Surrogate-model predictions

{"formula": "monoclinic ZrO2", "case": "Re(Zr)-O(i) pair", "xc": "ML-estimated HSE06", "remark": "shallow levels aren't counted", "charge-state transition level (-/2-) referenced to the VBM [eV]": 4.06}
{"formula": "cubic Y2O3", "sg": "Ia-3", "case": "Ba on Y's site next to Zn on Y's site", "xc": "surrogate HSE06", "remark": "shallow levels aren't counted", "charge-state transition level (+/0) referenced to the VBM [eV]": 0.7}
{"formula": "alpha-quartz SiO2", "sg": "P3221, #154", "case": "Hf(Si)-S(O) pair", "xc": "ML-estimated HSE06", "remark": "shallow levels aren't counted", "charge-state transition level (2+/+) referenced to the VBM [eV]": 1.23}